Sr(BH4)2 in Pbcn by ML-r²SCAN -> effective mass of holes 1.99 mₑ
Cu1 F6 Li2 in #58 by ML-r²SCAN -> effective mass of holes 14.0 mₑ
S8 Sc4 Si1 in #216 by ML-r2SCAN+rVV10 -> effective mass of holes 1.18 mₑ
C<sub>18</sub>H<sub>10</sub>ClN<sub>3</sub>O<sub>3</sub> in #2 by ML-r2SCAN+rVV10 -> effective mass of holes 7.7 mₑ
NdAgThTe4 in P-3m1 by ML-r2SCAN+rVV10 -> effective mass of holes 0.70 mₑ
Cr1 F7 Sn1 in #127 by ML-r2SCAN+U -> effective mass of holes 18.9 mₑ
C12H11ClSb2O in P-1 by ML-r2SCAN+rVV10 -> effective mass of holes 5.4 mₑ
O8 Pb2 Sn3 in #12 by ML-r2SCAN+rVV10 -> effective mass of holes 1.04 mₑ
Cl6 Rb1 Sr1 Y1 in #163 by ML-r2SCAN+rVV10 -> effective mass of holes 9.4 mₑ
Ac2NbGeO6 in R-3 by ML-r2SCAN+U -> effective mass of holes 1.89 mₑ
F12 Hg1 Pd1 Yb2 in #7 by ML-r2SCAN+U -> effective mass of holes 17.9 mₑ
C<sub>16</sub>H<sub>16</sub>O<sub>14</sub>U in #2 by ML-r2SCAN+rVV10 -> effective mass of holes 10.7 mₑ
F3 O1 Ta1 in #63 by ML-r2SCAN+rVV10, averaged at 300 K -> average effective mass of holes 1.80 mₑ
Cs8 I6 Pd1 in #139 by ML-r²SCAN -> effective mass of holes 2.90 mₑ
Pd3Ga2O9 in P42/n by ML-r²SCAN -> effective mass of holes 3.8 mₑ
Be1 Te2 Zn1 in #156 by ML-r2SCAN+rVV10 -> effective mass of holes 0.50 mₑ
C2 Li4 O9 Se3 in #139 by ML-r2SCAN+rVV10 -> effective mass of holes 2.84 mₑ
Ra9Hg2Se9 in I4/mmm by ML-r2SCAN+rVV10 -> effective mass of holes 1.20 mₑ
Cs1 Cu2 I4 O1 Y1 in #51 by ML-r²SCAN -> effective mass of holes 2.72 mₑ
scheelite-type SrZnF<sub>4</sub> by ML-r2SCAN+rVV10 -> effective mass of holes 9.9 mₑ
As1 Cl3 Ge4 H10 Te1 Zn2 in #61 by ML-r2SCAN+rVV10 -> effective mass of holes 1.67 mₑ
Cl2 Cs2 O6 Pb1 Ta2 in #141 by ML-r²SCAN -> effective mass of holes 1.26 mₑ
Br2 Cs5 H3 in #12 by ML-r2SCAN+rVV10 -> effective mass of holes 5.9 mₑ
Ba1 Np3 O12 Tl2 in #2 by ML-r2SCAN+U -> effective mass of holes 18.5 mₑ